Surrogate-model predictions

[surrogate hybrid DFT (HSE06)] wurtzite GaN (P63mc), Ga-Fe pair (Ga_i–Fe_Ga): binding energy (isolated defects minus complex) for (Fe_Ga–Ga_i)^0 formed from Fe_Ga^- + Ga_i^+ = 1.95 eV
[ML-hybrid DFT (HSE06)] HfO2 (Pca21), W-Mn pair (W_Hf–Mn_Hf): binding energy (isolated defects minus complex) for (Mn_Hf–W_Hf)^- formed from Mn_Hf^2- + W_Hf^+ = 0.65 eV
[ML-hybrid DFT (HSE06)] 4H-SiC (P63mc), Ti-C pair (Ti_Si–C_Si): binding energy (isolated defects minus complex) for neutral pair from neutral constituents = 0.07 eV
[estimated hybrid DFT (HSE06)] α-Ge, Cu-vacancy pair (Cu_i–V_Ge): binding energy (isolated defects minus complex) for neutral pair from neutral constituents = 1.75 eV
[surrogate hybrid DFT (HSE06)] ordered Hf0.5Zr0.5O2 (Pc), K-Sc pair (K_i–Sc_Hf), ordered alloy structure: binding energy (isolated defects minus complex) for (Sc_Hf–K_i)^2- formed from Sc_Hf^- + K_i^- = 0.14 eV
[ML-hybrid DFT (HSE06)] rock-salt MgO, interstitial vanadium atom complexed with an interstitial Cl atom: binding energy (isolated defects minus complex) for EF = Ev + Eg/2 = 0.75 eV
[ML-predicted hybrid DFT (HSE06)] wurtzite AlN (P63mc), S-Mn pair (S_N–Mn_Al): binding energy (isolated defects minus complex) for neutral pair from neutral constituents = 4.03 eV
[surrogate hybrid DFT (HSE06)] sapphire (Al2O3), Zn-Te pair (Zn_Al–Te_O): binding energy (isolated defects minus complex) for (Te_O–Zn_Al)^- formed from Te_O^0 + Zn_Al^- = 0.41 eV
[ML-estimated hybrid DFT (HSE06)] alpha-quartz SiO2 (P3221), Li-F pair (Li_i–F_O): binding energy (isolated defects minus complex) for neutral pair from neutral constituents = 4.28 eV
[estimated hybrid DFT (HSE06)] diamond cubic Si (Fd-3m), Li-Co pair (Li_i–Co_i): binding energy (isolated defects minus complex) for (Co_i–Li_i)^+ formed from Co_i^0 + Li_i^+ = 0.13 eV
[ML-predicted hybrid DFT (HSE06)] hexagonal La2O3 (P-3m1), P on La's site next to P on O's site: binding energy (isolated defects minus complex) for (P_La–P_O)^5+ formed from P_La^2+ + P_O^3+ = 1.42 eV
[surrogate hybrid DFT (HSE06)] C-type Y2O3, Na-C pair (Na_i–C_O): binding energy (isolated defects minus complex) for (C_O–Na_i)^5+ formed from C_O^4+ + Na_i^+ = -0.75 eV